Estimates, from a fitted model

Columns: ML-estimated thermal expansion coefficient α [10⁻⁶ K⁻¹]; ML-estimated highest phonon frequency [cm⁻¹]; ML-estimated heat of formation [eV/atom]; ML-estimated thermal conductivity κ [W/(m K)]
Ca₂CuN₂ 15.4 858 -0.72 4.62
EuO₄Se (space group Pnma) 13.5 833 -2.12 3.09
Si₀.₀₁Ge₀.₉₉O₂ 6.7 936 -1.96 29.9
Ca₂CuP₂ 14.8 337 -1.02 3.04
PdSe₃ 13.8 254 -0.22 3.76
Pd₀.₄Ti₁.₆ (space group Pm3̄m) 10.3 284 -0.25 17.5
Si₀.₀₃Ti₀.₉₇ZrF₆ 0.7 639 -3.68 3.14
CeGeO4 (space group I41/amd) 5.2 779 -2.83 8.1
Al4Sn3O12 5.9 865 -2.70 7.2
B₃Ba₅ClO₉ 15.4 1353 -3.08 1.57
Pd₀.₂Ru₀.₈S₁.₉ 8.3 455 -0.58 9.7
CaCl₆Zr 21.8 354 -2.34 1.58
CdBr 38.0 184 -0.80 1.11
Mn₇N₃ 17.6 605 -0.36 9.2
Sb2S1.9Se1.1 17.8 295 -0.28 1.12
Er₂Ge₃Zn₆ 15.6 238 -0.43 5.5